Calculated results with some random noise added

approximate hybrid DFT (HSE06) gives Mg on Ga's site next to Si on Ga's site in beta-Ga2O3 [C2/m] a binding energy of the complex (> 0 is attractive) for Mg_Ga⁻ + Si_Ga⁺ ⇌ (Mg_Ga–Si_Ga)⁰ of 0.13 eV. approximate hybrid DFT (HSE06) gives a B dopant on a Si site next to a vacancy on the N sublattice (B_Si–V_N) in Si2N2O [Cmc21, No. 36] (remark: B_Si–v_N can rearrange into a lower defect; v_N can rearrange into a lower defect) a binding energy of the complex (> 0 is attractive) for B_Si⁻ + V_N⁻ ⇌ (B_Si–V_N)²⁻ of -1.09 eV.